Estimates, from a fitted model

For each compound: ML-estimated longitudinal wave velocity [km·s⁻¹]; ML-estimated atomic volume [Å³]; ML-estimated thermal conductivity [W/(cm K)]
Rb$_2$Ca$_3$Cd$_5$Sb$_6$: 3.10, 31, 0.0108
CsCu$_2$Se$_2$: 2.94, 24, 0.0286
BaFe$_2$Si$_2$ (I4/mmm): 4.97, 19.4, 0.0372
In$_3$Se$_4$: 3.09, 26, 0.0366
Sr$_2$Sn$_2$As$_3$P: 3.86, 28, 0.0121
K$_8$Zn$_{13.5}$Cu$_{4.5}$Sb$_{28}$: 3.39, 28, 0.0206
Ce2Sb3: 3.67, 30, 0.0133
Sr$_3$Cr$_2$(GeO$_4$)$_3$: 6.4, 12.6, 0.0323